Ag2Bi4Pt3Rh3 (P-3m1, #164), (01-14) face
functional: ML-r2SCAN
surface energy: 0.81 J/m²

AlP–GaSb heterointerface on a (001) GaAs substrate
functional: ML-HSE06 + spin-orbit coupling
remark: this method failed a lab check
electron barrier from the first layer into the second: 0.47 eV

Ac2H2TeS (P-1, #2)
functional: ML-r2SCAN
bulk modulus: 56 GPa

Na (110)/WO3 (−101) interface
functional: ML-r2SCAN+rVV10 with HSE06 band edges
electron barrier: -0.13 eV

bilayer AgCN2H3
functional: ML-r2SCAN+rVV10
remark: this method failed a lab check
work of separation: 0.357 J/m²

C4H6AgN3 (I-42d), Ni on N's site
functional: ML-r2SCAN+rVV10 with HSE06 band edges
remark: further charges may be stable
transition level above valence band (0/-1): 2.38 eV

Sr2Y4Zn2Pt2Rh (I4/mmm)
functional: ML-r2SCAN
shear modulus: 22.5 GPa

Ba2Ag5Al5 (Cmmm, #65)
functional: ML-r2SCAN, from the Fermi surface
mean plasma frequency: 4.00 eV

Mo3V gate on a-HfO2, interfacial oxygen 4.5 nm⁻²
functional: ML-r2SCAN
remark: a learned potential made the glass; this method failed a lab check
effective work function: 4.15 eV

RbNd2LiSe4 (Cmcm, #63), (130) face
functional: ML-r2SCAN
remark: 4f levels left out
ionization energy: 4.94 eV

fcc Pt, dilute Mo dopant
functional: ML-r2SCAN
heat of solution from its element: -1.81 eV

ZrMg (Cmcm), (131) surface
functional: ML-PBEsol
surface energy: 1.38 J/m²